Estimated by a model fitted to DFT

| Compound | Space group | Case | Functional | Remark | Result |
|---|---|---|---|---|---|
| rutile GeO2 | P42/mnm | C on O's site next to Zn on Ge's site | ML-estimated HSE06 | - | binding energy (attraction positive) for C_O(+4) + Zn_Ge(0) → C_O–Zn_Ge(+4) 5.06 eV |
| monoclinic ZrO2 | P21/c | one Te atom in place of a host O atom adjacent to substitutional Si on the O site | ML-estimated HSE06 | shallow levels aren't counted | 0/-2 thermodynamic level (from VBM) 3.68 eV |
| diamond cubic Si | - | substitutional vanadium dopant next to a substitutional Ag dopant | estimated HSE | - | binding energy E_b (> 0 is attractive) for (Ag_Si–vanadium_Si)[-1] from Ag_Si[-1] + vanadium_Si[0] 1.47 eV |
| 2H-MoS2 | P63/mmc | single O atom replacing S paired with Sn substituting for Mo at nearest-neighbour distance | surrogate HSE06 | - | association energy for O_S(0) + Sn_Mo(-1) → O_S–Sn_Mo(-1) 0.29 eV |